Predictions of a model fitted to DFT for possibly hypothetical materials (not first-principles results)

ML-HSE06 run on CsUP2O8 in C2/m, no. 12, (001) facet, from the bulk band edges finished: ionization potential (IP) = 5.9 eV
ML-r2SCAN+rVV10 with HSE06 band edges run on Os(0001) on TiO2(101) (anatase structure) finished: n-type Schottky barrier = 0.3 eV
ML-HSE06 run on GaLiSi2O6 clinopyroxene in C2/c, no. 15, (110) facet, from the bulk band edges finished: ionization potential (IP) = 9.3 eV
ML-r²SCAN run on Ba3LaTcIrO9 in P63mc, at 300 K finished: κL (isotopically pure) = 1.3 W/(m K)